Crystal; Symmetry; System; Theory; Remark; Result
Ag3GaSe4; I-42m, No. 121; -; ML-r2SCAN+rVV10; -; E_form -0.22 eV atom⁻¹
YNiB4; Pbam, No. 55; -; ML-r2SCAN; -; modulus of rigidity (G) 158 GPa
ZrMo2O8; C2/m; interstitial H; ML-HSE06; further charges may be stable; ε(0/1-) − Ev 4.19 eV
WC deposited on SiGe(110); -; -; ML-r2SCAN with HSE06 band edges; this method failed a lab check; Schottky barrier to the conduction band 0.60 eV
BaCd3Br8; R-3m, No. 166; -; ML-r2SCAN+rVV10; -; E_form -1.38 eV atom⁻¹
Ca12GaSn3Sb2(113) surface; P-4m2, No. 115; -; ML-PBEsol; -; surface energy per unit area 0.68 J/m2
HfRh3 deposited on diamond(111); -; -; ML-r2SCAN with HSE06 band edges; this method failed a lab check; Schottky barrier to the conduction band 4.22 eV
SnFe7; Immm; (010) surface; ML-r2SCAN; -; workfunction 4.57 eV